formula & space group & case & theory & remark & result \\
\hline
SrAgP & P6$_{3}$/mmc, hexagonal & phosphorus-site silicon & ML-r2SCAN with HSE06 band edges & further charges may be stable & (0/-1) acceptor level above the valence band 0.00 eV \\
Nd$_{6}$Ge$_{3}$Te$_{14}$ & P1, triclinic & neutral tellurium monovacancy, Te-rich conditions & ML-r2SCAN+rVV10 & - & energy of formation 1.00 eV \\
Bi$_{2}$RbFrSb$_{2}$P$_{2}$S$_{12}$ & #15 & - & ML-r2SCAN+rVV10 & - & effective mass of holes 3.4 mₑ \\
GaAl$_{7}$N$_{8}$ & Cm, monoclinic & aluminum-site magnesium & an ML model of the study of a defect (r2SCAN, against HSE06's band edges) & further charges may be stable & mid-gap defect formation energy in the most favourable chemical-potential limit 0.48 eV \\
MgMnTeO$_{6}$ & P312, trigonal & 300 K & ML-r2SCAN+U & - & isotope-pure lattice thermal conductivity (LTC) 14.1 W/m-K \\
Ir2GeSi & P21 & - & ML-r2SCAN & - & Drude plasma frequency 1.88 eV \\
Ni(111) on TiSi-ended Ti5Si3(0001) (Mn5Si3 structure) & - & - & ML-r2SCAN+rVV10 & this method failed a lab check & work of separation W$_{sep}$ 4.25 J m-2 \\
Cu$_{3}$Au(111) on tugarinovite-type WO$_{2}$(100) & - & - & ML-r2SCAN+rVV10 & this method failed a lab check & work of separation W$_{sep}$ 1.47 J m-2 \\
Hf$_{2}$Nb$_{5}$Tc & P4/mmm, tetragonal & - & ML-r2SCAN & - & bulk modulus B$_{0}$ 162 GPa \\
amorphous SiO2/HfO2 with an oxide layer of 75% V and 25% Lu & - & - & ML-r2SCAN & a learned potential made the glass; this method failed a lab check; the HfO2 is largely crystalline & shift in threshold voltage -0.147 V \\
monolayer phosphorene on Ta2Se & - & - & ML-r2SCAN+rVV10 with HSE06 band edges & this method failed a lab check & Φ$_{Bn}$ 0.31 eV \\
Cu(110) contact to HfS$_{2}$ monolayer & - & - & ML-r2SCAN+rVV10 & - & W$_{ad}$ (unrelaxed) 1.13 J m-2 \\
Ta2TiFe3 & P63/mmc & - & ML-r2SCAN, quasi-harmonic to first order & - & average linear CTE at 300 K (r2SCAN) 7.0 10⁻⁶/K \\
Cs$_{2}$PuCdNi$_{5}$SnS$_{6}$ & Amm2, orthorhombic & (110) surface & ML-RPBE & - & E$_{ads}$ of CO (RPBE) -1.26 eV \\
MnIn$_{2}$SnCl$_{6}$ & R-3, rhombohedral & - & ML-r2SCAN+U+rVV10 & - & effective mass of holes 1.76 mₑ \\
GeSi$_{3}$S$_{8}$ & P-4, tetragonal & (101) surface & ML-r2SCAN+rVV10 & - & ionization potential (IP) 6.24 eV \\